Surrogate-model predictions

According to surrogate hybrid DFT (HSE06), the Si_O-W_Hf associate in monoclinic hafnium oxide (P21/c) (remark: shallow levels aren't counted) has a transition level below conduction band (+4/+2) of 3.42 eV.
At the ML-estimated DFT (r2SCAN) level, vacancy-mediated Ag diffusion on the Ti sublattice in anatase titanium dioxide (q=-6) shows a migration barrier of 2.14 eV.
At the estimated hybrid DFT (HSE06) level, the P_Al-P_Al associate in wurtzite aluminum nitride (P63mc) (remark: shallow levels aren't counted) shows a transition level above valence band (+2/0) of 3.78 eV.
At the estimated DFT (r2SCAN) level, Sb_i migration in corundum alumina (q=+3) shows a migration barrier of 3.08 eV.
According to ML-estimated hybrid DFT (HSE06), the F_i-F_i associate in cubic gallium arsenide has a binding energy (positive if they attract) (F_i(-1) + F_i(-1) → F_i–F_i(-2)) of -0.1 eV.
According to ML-estimated hybrid DFT (HSE06), the Ca_B-V_N associate in h-boron nitride (P63/mmc) (remark: shallow levels aren't counted) has a transition level above valence band (+2/+1) of 0.08 eV.
At the ML-estimated hybrid DFT (HSE06) level, the H_i-Mn_i associate in silicon-I shows a binding energy (positive if they attract) (between neutral defects) of 2.22 eV.
At the ML-estimated hybrid DFT (HSE06) level, the Be_i-O_i associate in beta-silicon nitride (P63/m) shows a binding energy (positive if they attract) (Be_i(+2) + O_i(-2) → Be_i–O_i(0)) of 3.87 eV.
At the surrogate hybrid DFT (HSE06) level, the C_O-O_i associate in A-lanthanum oxide (remark: shallow levels aren't counted) shows a transition level above valence band (+6/+4) of 0.86 eV.
According to ML-hybrid DFT (HSE06), the In_Ga-V_N associate in hexagonal gallium nitride has a binding energy (positive if they attract) (In_Ga(0) + v_N(-1) → In_Ga–v_N(-1)) of 0.75 eV.
According to ML-predicted hybrid DFT (HSE06), Cr migration by the interstitial mechanism in CaF2 (Fm-3m) (fluorite-type, charge 0) has a migration barrier of 1.04 eV.
At the estimated hybrid DFT (HSE06) level, Ga on Hf's site next to Ga on O's site in HfSiO4 (I41/amd) (remark: shallow levels aren't counted) shows a transition level above valence band (+2/0) of 3.15 eV.